Approximate values from a learned model for possibly hypothetical materials (not first-principles results):

With ML-r2SCAN, we obtain for crystalline TiPt on amorphous HfO2 (remark: a learned potential made the glass) an unrelaxed W_sep of 3.77 J/m². Calculations on monoclinic La₈RuGa₂ (C2/m) with ML-r2SCAN yield a formation energy of -0.33 eV per atom. With ML-HSE06, we obtain for Si₀.₈Ta₀.₂O₁.₄₇₆N₀.₄₁₆ glass (remark: a learned potential made the glass) a predicted electronic band gap taking tail states into account of 3.53 eV. Calculations on orthorhombic Sr₂Sc₂Te₅ (Cmcm) with ML-r2SCAN yield a bulk modulus K of 39.0 GPa.